Approximate values: calculated results with some random noise added.

Method: approximate r²SCAN; property: migration barrier (within the (0 0 1) plane); structure: diffusion of the Mg_Zn-V_Zn complex in wurtzite ZnO (P63mc, No. 186, -2 charge state); value: about 1.04 eV.
The predicted unrelaxed work of separation for ZrO2 with an Y3Cu overlayer (remark: a learned potential made the glass), using approximate r²SCAN, is about 4.20 J/m².
Within the approximate r²SCAN approximation, the vacancy formation energy for diffusion of the Cr_Al-V_Al complex in fcc Al (Fm-3m, No. 225) (remark: The lowest form has the vacancy as far from the guest as the definition allows, so they may repel, and be kept together only by the definition) takes the value 0.86 eV.
Within the approximate r²SCAN approximation, the metastable transition level above valence band (0/-1) for a P_Te-V_Te pair in zinc-blende CdTe (F-43m, No. 216) (remark: the host may rearrange around P_Te–v_Te(-1)) takes the value 0.9 eV.
Our approximate PBE0 estimate of the binding energy (positive if they attract) (Y_La(0) + O_i(+2) → Y_La–O_i(+2)) for an Y_La-O_i pair in hexagonal La2O3 (remark: the host may rearrange around O_i(+2)) is 0.70 eV.
We report the approximate HSE06 metastable transition level below conduction band (+1/0) for a Zr_Si-K_i pair in alpha-quartz SiO2 (P3221, No. 154) as 1.1 eV.
The predicted shift of the electron barrier for In in place of Ge in the film of an a-Ti0.50(Si,Ge)0.50-on-Si0.5Ge0.5 contact (site 15 of wide sample 4, coordination 5 Ti + 2 Ge + 2 Si), using approximate r²SCAN (VASP, unrelaxed, k points: 3, spin orbit: False), is about 0.23 eV.
Approximate HSE06 segregation energy (from the interior of GaN) for Si in place of Al or Ga at the interface of Al0.25Ga0.75N on GaN(0001) (2.85×10¹⁴ per cm²): about 0.1 eV.
The predicted conduction offset (film less substrate) for the spinel MgSc2S4(110)/cubic CaSe(100) heterointerface, using approximate r²SCAN+rVV10 with HSE06 band edges, is about -0.8 eV.
